Surrogate-model predictions

surrogate r2SCAN+rVV10 predicts that a La10Si8O3 (10-10)/Nb2O5 (100) stack (remark: this method failed a lab check: work of separation) has a work of separation (WoS) of 1.8 J m⁻².
surrogate r2SCAN+rVV10 predicts that the Zn (0001)/GaPO4 (01−12) interface (remark: this method failed a lab check: a work of adhesion's change between two substrates) has an interfacial cleavage energy of 0.46 J m⁻².
surrogate r2SCAN+rVV10 predicts that a hexagonal La (0001)/Pa (101) stack has a work of separation (WoS) of 2.55 J m⁻².
surrogate r2SCAN+rVV10 predicts that a MnAl (001)/Si2N2O (100) stack (remark: this method failed a lab check: work of separation) has a work of separation (WoS) of 2.71 J m⁻².
surrogate r2SCAN+rVV10 predicts that a CaHI (001)/LaSeF (10-10) stack has a work of separation (WoS) of 0.44 J m⁻².
surrogate r2SCAN+rVV10 predicts that an YH2 (110)/cubic CuI (110) stack (remark: this method failed a lab check: work of separation) has a work of separation (WoS) of 1.13 J m⁻².
surrogate r2SCAN+rVV10 gives R-3m SrSn2As2(0001) on I4/mmm TiH2(101) a work of separation (WoS) of 0.7 J m⁻².
surrogate r2SCAN+rVV10 gives I4/mcm Ta2Ni(101) on P6/mmm LaGa2(10-11) a work of separation (WoS) of 3.15 J m⁻².
surrogate r2SCAN+rVV10 predicts that Pm-3m MgAg(110) on P-421m BaSe3(101) (remark: this method failed a lab check: work of separation) has a work of separation (WoS) of 1.41 J m⁻².
surrogate r2SCAN+rVV10 gives a SrCaGe (001)/cubic CuI (111)A stack a work of separation (WoS) of 0.82 J m⁻².
surrogate r2SCAN+rVV10 gives Fd-3m YRh2(100) on Pca21 CoAsS(100) (remark: this method failed a lab check: work of separation) a work of separation (WoS) of 2.9 J m⁻².
surrogate r2SCAN+rVV10 gives P6/mmm YB2(10-11) on I4/mmm Pt2Si(101) a work of separation (WoS) of 2.79 J m⁻².
surrogate r2SCAN+rVV10 predicts that P63/m Nb3Se4(10-10) on P4/mbm Hf3Ge2(110) has a work of separation (WoS) of 1.91 J m⁻².
surrogate r2SCAN+rVV10 gives a Nb5Te4 (110)/YAlO3 (001) stack (remark: this method failed a lab check: work of separation) a work of separation (WoS) of 0.69 J m⁻².
surrogate r2SCAN+rVV10 predicts that a NbAu2 (10-10)/ZrMo2 (111) stack has a work of separation (WoS) of 5.46 J m⁻².
surrogate r2SCAN+rVV10 gives an YZn (100)/In2S3 (001) stack (remark: this method failed a lab check: work of separation) a work of separation (WoS) of 3.03 J m⁻².
surrogate r2SCAN+rVV10 gives an YPo (100)/ZnIn2Te4 (001) stack (remark: this method failed a lab check: work of separation) a work of separation (WoS) of 0.74 J m⁻².
surrogate r2SCAN+rVV10 predicts that a TbPO4 (110)/BaF2 (111) stack has a work of separation (WoS) of 0.7 J m⁻².
surrogate r2SCAN+rVV10 gives a HfW2 (100)/V3Si (100) stack a work of separation (WoS) of 5.59 J m⁻².
surrogate r2SCAN+rVV10 predicts that a NiGe (001)/monoclinic BiVO4 (010) stack (remark: this method failed a lab check: work of separation) has a work of separation (WoS) of 0.97 J m⁻².
surrogate r2SCAN+rVV10 gives a Ti2C (111)/Ti2GaC (0001) stack a work of separation (WoS) of 5.34 J m⁻².
surrogate r2SCAN+rVV10 predicts that a VNi3 (001)/Nb5Si3 (110) stack has a work of separation (WoS) of 4.82 J m⁻².
surrogate r2SCAN+rVV10 predicts that a CuMnAs (001)/LiPd (10-11) stack has a work of separation (WoS) of 2.78 J m⁻².
surrogate r2SCAN+rVV10 gives a Ni (111)/cubic GeTe (100) stack (remark: this method failed a lab check: work of separation) a work of separation (WoS) of 2.41 J m⁻².
surrogate r2SCAN+rVV10 gives a MgAu (110)/LaRh2 (110) stack a work of separation (WoS) of 2.52 J m⁻².
surrogate r2SCAN+rVV10 gives P4/nmm TaMoN(001) on P21/m Ir4Si5(001) a work of separation (WoS) of 1.88 J m⁻².
surrogate r2SCAN+rVV10 gives a RhSi (111)/RbLaO2 (0001) stack (remark: this method failed a lab check: work of separation) a work of separation (WoS) of 0.61 J m⁻².
surrogate r2SCAN+rVV10 gives P-3m1 La2O2Se(0001) on P63/mmc Zr2N2S(0001) a work of separation (WoS) of 1.45 J m⁻².
surrogate r2SCAN+rVV10 gives Imma BaAg2(011) on I-42d CuInSe2(110) (remark: this method failed a lab check: work of separation) a work of separation (WoS) of 1.16 J m⁻².
surrogate r2SCAN+rVV10 predicts that I-42d CuInSe2(101) on R-3m Bi2Se3(0001) has a work of separation (WoS) of 0.22 J m⁻².
surrogate r2SCAN+rVV10 gives a KMgF3 (100)/La2O2Te (102) stack a work of separation (WoS) of 1.01 J m⁻².
surrogate r2SCAN+rVV10 predicts that a LaBO3 (101)/tetragonal HfO2 (001) stack has a work of separation (WoS) of 1.68 J m⁻².